Predictions of a model fitted to DFT for possibly hypothetical materials:

ML-r²SCAN run on LiPO3 (P63, #173), T = 300 K finished: median speed (heat carriers) = 3.3 km/s
ML-r2SCAN+U run on C8HKN4O2 (P1, #1) finished: vibrational free energy (1000 K) = -73 meV/atom
ML-r2SCAN+rVV10 run on Ge9H10LiIO (P-1) finished: formation energy with spin-orbit coupling = -0.1 eV/atom
ML-r²SCAN run on Mg2NiGa3 (Cmcm, #63) finished: mean interband ε2 from 800 to 2500 nm = 39
ML-r2SCAN+rVV10 and r2SCAN run on BiGaSe3 (Ama2, #40) finished: hole polaron binding = 30 meV
ML-r²SCAN run on Sc2NiGe2 (C2/m, #12) finished: lowest plasmon = 16 eV
ML-r2SCAN+rVV10 run on Tl2ReI2Br4 (Pbcm) finished: distance to the next valence band of its spin = 0.00 eV
ML-r²SCAN run on Na2Re3S6 (C2/c, #15) finished: lead of parallel spins over the best other order = -7 meV per magnetic atom